Estimates, from a fitted model

Columns: ML-estimated c-axis lattice constant [Å]; ML-estimated coefficient of thermal conductivity [W/m·K]
EuTi4B4 (P42/n) = 4.358 11.8
rhombohedral NbAgN<sub>2</sub> (R-3m) = 17.05 7.9
CaCe2C2 (P4/mbm) = 6.58 5.7
Co2SmSiGe (I4/mmm, #139) = 10.28 27.3
tetragonal Sr<sub>2</sub>Fe<sub>2</sub>Ni(SO)<sub>2</sub> (I4/mmm) = 16.99 2.55
lithium terbium chloride Li2TbCl4 (I4/mmm, #139) = 10.63 1.68
potassium dysprosium telluride KDyTe4 (P4/nbm, #125) = 8.84 1.03
hexagonal CaCdPd (P-62m) = 5.30 54
Cs3PbBr5 (I4/mcm) = 17.02 0.308
Mn3ZnTa2O9 (P-3c1) = 13.04 2.56
hexagonal HfAlVC (P6<sub>3</sub>/mmc) = 14.87 26.7
tetragonal Fe<sub>0.76</sub>Sb<sub>1.24</sub>O<sub>4</sub> (P4<sub>2</sub>/mnm) = 7.62 14.1
tetragonal SrHg<sub>2</sub>O<sub>2</sub> (P4/nmm) = 10.11 1.65
Si12Ga3C8 (P63/mcm) = 15.55 29.7
trigonal CsClCu<sub>5</sub>P<sub>2</sub>O<sub>10</sub> (P-3) = 7.92 1.96
rhombohedral Na<sub>4</sub>HgGe<sub>0.3</sub>P<sub>1.7</sub> (R-3m) = 26.12 1.34
tetragonal Cu<sub>5</sub>AuP (P4/mmm) = 7.99 34.9
hexagonal La<sub>0.7</sub>Y<sub>0.3</sub>Cu<sub>2</sub> (P6/mmm) = 5.68 21.5
tetragonal Al<sub>2</sub>CuIO<sub>3</sub> (I-4) = 10.83 2.09
K2TeC2 (I4/mmm) = 9.21 2.53
Na5Ga16As10 (P63/m) = 11.15 2.77
trigonal K<sub>2</sub>NaAg<sub>3</sub>C<sub>5.11</sub>Mg<sub>0.89</sub>N<sub>6</sub> (P-31m) = 9.92 1.12
tetragonal Tb<sub>2</sub>CoSb<sub>8</sub> (P4/mmm) = 8.48 10.2
YNi2Ge2 (I4/mmm) = 9.88 23.3
NdSi3N (I4mm, #107) = 11.43 13.8
Mg(As2Au3)2 (P-6m2) = 9.41 10.9
CsFeGe2O6 (I41/acd) = 12.57 2.73
rhombohedral ScBS<sub>3</sub> (R-3c) = 19.37 6.2
hexagonal Al<sub>2</sub>Si (P-62m) = 3.277 76
rhombohedral As<sub>0.92</sub>P<sub>0.08</sub> (R-3m) = 14.37 5.8
tetragonal Dy<sub>2</sub>AlMo<sub>2</sub> (P4/mbm) = 4.950 9.2
trigonal Cs<sub>3</sub>ErV<sub>2</sub>O<sub>8</sub> (P-3m1) = 7.76 1.57